{"formula": "hexagonal NbB₂(101̄1)/CsCl-type TiRe(110) interface", "xc": "ML-r²SCAN+rVV10", "remark": "this method failed a lab check", "work per unit area to separate the interface into two free surfaces [J m⁻²]": 4.70}
{"formula": "face-centered cubic Au(111)/tetragonal CuGaS₂(101) interface", "xc": "ML-r²SCAN+rVV10", "remark": "this method failed a lab check", "work per unit area to separate the interface into two free surfaces [J m⁻²]": 1.02}
{"formula": "I-42d MgGeAs2(001) on I-42d AgAlSe2(101)", "xc": "ML-r²SCAN+rVV10", "remark": "this method failed a lab check", "work per unit area to separate the interface into two free surfaces [J m⁻²]": 0.97}
{"formula": "body-centered cubic Nb(110)/foordite SnNb₂O₆(100) interface", "xc": "ML-r²SCAN+rVV10", "remark": "this method failed a lab check", "work per unit area to separate the interface into two free surfaces [J m⁻²]": 1.70}
{"formula": "orthorhombic NbB(010)/α-Ta(100) interface", "xc": "ML-r²SCAN+rVV10", "remark": "this method failed a lab check", "work per unit area to separate the interface into two free surfaces [J m⁻²]": 5.24}
{"formula": "tetragonal WSi₂(001)/orthorhombic Cd₂GeAs₄(101) interface, fit 3", "xc": "ML-r²SCAN+rVV10", "remark": "this method failed a lab check", "work per unit area to separate the interface into two free surfaces [J m⁻²]": 1.51}
{"formula": "Fd-3m C(100) on Pnma SnSe(100)", "xc": "ML-r²SCAN+rVV10", "remark": "this method failed a lab check", "work per unit area to separate the interface into two free surfaces [J m⁻²]": 1.72}
{"formula": "hexagonal Na₃Sb(101̄1)/hexagonal CdSe(112̄0) interface", "xc": "ML-r²SCAN+rVV10", "remark": "this method failed a lab check", "work per unit area to separate the interface into two free surfaces [J m⁻²]": 0.70}
{"formula": "cubic InP(100)/wurtzite-stannite Cu₂HgSiSe₄(010) interface", "xc": "ML-r²SCAN+rVV10", "remark": "this method failed a lab check", "work per unit area to separate the interface into two free surfaces [J m⁻²]": 0.72}
{"formula": "tetragonal MoB(001)/cubic MgAl₂O₄(110) interface, fit 2", "xc": "ML-r²SCAN+rVV10", "remark": "this method failed a lab check", "work per unit area to separate the interface into two free surfaces [J m⁻²]": 1.33}
{"formula": "tetragonal BaSrTi₂O₆(110) [perovskite (100)]/monoclinic MoSe₂(001) interface", "xc": "ML-r²SCAN+rVV10", "remark": "this method failed a lab check", "work per unit area to separate the interface into two free surfaces [J m⁻²]": 0.54}
{"formula": "cubic HfN(100)/monoclinic Te₂O₅(001) interface", "xc": "ML-r²SCAN+rVV10", "remark": "this method failed a lab check", "work per unit area to separate the interface into two free surfaces [J m⁻²]": 3.21}
{"formula": "tetragonal Cu₂CdSiTe₄(001)/trigonal HfS₂(0001) interface", "xc": "ML-r²SCAN+rVV10", "remark": "this method failed a lab check", "work per unit area to separate the interface into two free surfaces [J m⁻²]": 0.35}
{"formula": "orthorhombic OsP₂(101)/cubic BaS(100) interface", "xc": "ML-r²SCAN+rVV10", "remark": "this method failed a lab check", "work per unit area to separate the interface into two free surfaces [J m⁻²]": 0.88}
{"formula": "Pca21 ZrO2(100) on Pm-3m ZrRh3(100)", "xc": "ML-r²SCAN+rVV10", "remark": "this method failed a lab check", "work per unit area to separate the interface into two free surfaces [J m⁻²]": 2.92}
{"formula": "hexagonal Ti₃Se₄(101̄0)/rhombohedral RbSmO₂(101̄4) interface", "xc": "ML-r²SCAN+rVV10", "remark": "this method failed a lab check", "work per unit area to separate the interface into two free surfaces [J m⁻²]": 1.22}
{"formula": "tetragonal MnAl(001)/cubic Ca(100) interface", "xc": "ML-r²SCAN+rVV10", "remark": "this method failed a lab check", "work per unit area to separate the interface into two free surfaces [J m⁻²]": 1.78}
{"formula": "I-42m Cu2ZnSiTe4(001) on I-4 Ni3P(110)", "xc": "ML-r²SCAN+rVV10", "remark": "this method failed a lab check", "work per unit area to separate the interface into two free surfaces [J m⁻²]": 1.29}
{"formula": "B2 TmTl(110)/tetragonal Mo₂B(211) interface", "xc": "ML-r²SCAN+rVV10", "remark": "this method failed a lab check", "work per unit area to separate the interface into two free surfaces [J m⁻²]": 3.14}
{"formula": "rhombohedral Bi₂Te₂Se(0001)/monoclinic Y₂Si₂O₇(110) interface", "xc": "ML-r²SCAN+rVV10", "remark": "this method failed a lab check", "work per unit area to separate the interface into two free surfaces [J m⁻²]": 0.32}
{"formula": "Pnma IrGe(001) on R-3m BaTiF6(10-10)", "xc": "ML-r²SCAN+rVV10", "remark": "this method failed a lab check", "work per unit area to separate the interface into two free surfaces [J m⁻²]": 0.33}
{"formula": "monoclinic Nb₂Se(001)/hexagonal Na₃Sb(0001) interface", "xc": "ML-r²SCAN+rVV10", "remark": "this method failed a lab check", "work per unit area to separate the interface into two free surfaces [J m⁻²]": 0.64}
{"formula": "4H SiC(11-20) on Immm RbO(011)", "xc": "ML-r²SCAN+rVV10", "remark": "this method failed a lab check", "work per unit area to separate the interface into two free surfaces [J m⁻²]": 0.43}
{"formula": "rhombohedral CuAlO₂(011̄2)/tetragonal NbP(001) interface", "xc": "ML-r²SCAN+rVV10", "remark": "this method failed a lab check", "work per unit area to separate the interface into two free surfaces [J m⁻²]": 2.40}